Approximate values from a learned model for real and hypothetical materials (not calculations).

With ML-r²SCAN, we obtain for Ba2MnPd3As4 (P-4m2) a largest spin moment within a sphere of 4.1 μB.
With ML-r²SCAN, we obtain for Mn₈Cr₂Ga₄Fe₃Ir₄ (R3m) a largest spin moment within a sphere of 3.7 μB.
With ML-r²SCAN, we obtain for MoCo2Zn (Cmmm) a largest spin moment within a sphere of 1.6 μB.
With ML-r²SCAN, we obtain for Ti2Co2Au (P4/mbm) a largest spin moment within a sphere of 0.8 μB.
With ML-r²SCAN, we obtain for As₈Ir₃PbO₂₄ (P2₁) a largest spin moment within a sphere of 0.4 μB.
With ML-r²SCAN, we obtain for Sc₂Pd₃Cu₄ intermetallic (C2/m) a largest spin moment within a sphere of 0.3 μB.
Calculations on the sodium chromium telluride Na₂CrTe₄ (P4̄2m) with ML-r²SCAN+rVV10 yield a largest spin moment within a sphere of 3.1 μB.
Calculations on Co₃CuGa₄ intermetallic (P4/mmm) with ML-r²SCAN yield a largest spin moment within a sphere of 0.9 μB.
With ML-r²SCAN, we obtain for the tantalum chromium aluminum carbide TaCr₃Al₂C₂ (P3m1) a largest spin moment within a sphere of 1.6 μB.
With ML-r²SCAN, we obtain for Ir₁₂FeHg₃ intermetallic (Pmmm) a largest spin moment within a sphere of 3.2 μB.
With ML-r²SCAN, we obtain for TaGa2Fe5Sn2 (I-42d) a largest spin moment within a sphere of 2.5 μB.
With ML-r²SCAN, we obtain for ScTi₁₂MnPt₃Au₃ (P2₁/m) a largest spin moment within a sphere of 2.1 μB.
With ML-r²SCAN, we obtain for CuBTeSe (P1̄) a largest spin moment within a sphere of 0.4 μB.
With ML-r²SCAN, we obtain for ScHf7Os8 (Pm-3m) a largest spin moment within a sphere of 0.3 μB.
With ML-r²SCAN, we obtain for MnCo₂Rh intermetallic (Amm2) a largest spin moment within a sphere of 3.5 μB.
Calculations on Mg₄FeIn₃ intermetallic (P4/mmm) with ML-r²SCAN yield a largest spin moment within a sphere of 2.9 μB.
With ML-r²SCAN, we obtain for Sr₂VSn₁₂IrPtRh (C2/m) a largest spin moment within a sphere of 2.1 μB.
With ML-r²SCAN, we obtain for Cr2Fe8Si3B3 (P2) a largest spin moment within a sphere of 2.4 μB.
With ML-r²SCAN, we obtain for Li₆MnRh intermetallic (Pm3̄) a largest spin moment within a sphere of 3.9 μB.
Calculations on RbInFe2Cl8 (C2/m) with ML-r²SCAN+U+rVV10 yield a largest spin moment within a sphere of 3.8 μB.
With ML-r²SCAN+U, we obtain for the manganese platinum gallium oxide MnPtGaO₆ (P3̄1c) a largest spin moment within a sphere of 2.6 μB.
With ML-r²SCAN, we obtain for Hf₃Co₂Pd intermetallic (P4/mmm) a largest spin moment within a sphere of 1.5 μB.
With ML-r²SCAN+U, we obtain for CaNi3P2Pt3O15 (P21/c) a largest spin moment within a sphere of 1.7 μB.
Calculations on Mn₂Rh₅CoZn₂ intermetallic (P4/mbm) with ML-r²SCAN yield a largest spin moment within a sphere of 3.8 μB.
With ML-r²SCAN, we obtain for Ni₂Cu(PO₄)₂ (C2/m) a largest spin moment within a sphere of 1.6 μB.
With ML-r²SCAN+U, we obtain for brannerite CeTi₂O₆ a largest spin moment within a sphere of 0.9 μB.
With ML-r²SCAN, we obtain for VIn3Pt6Au6 (Ibam) a largest spin moment within a sphere of 1.9 μB.
Calculations on Sr2Fe2GaC (Immm) with ML-r²SCAN yield a largest spin moment within a sphere of 2.2 μB.
Calculations on the sodium cobalt vanadium oxide NaCoVO₄ (P2₁/c) with ML-r²SCAN+U yield a largest spin moment within a sphere of 2.6 μB.
With ML-r²SCAN, we obtain for Y8PdCr2 (C2/m) a largest spin moment within a sphere of 3.5 μB.
With ML-r²SCAN, we obtain for YAm₃MnAu₅ intermetallic (Cm) a largest spin moment within a sphere of 5.7 μB.
With ML-r²SCAN, we obtain for Cr₃Fe₃GeAsP (P6̄2m) a largest spin moment within a sphere of 3.0 μB.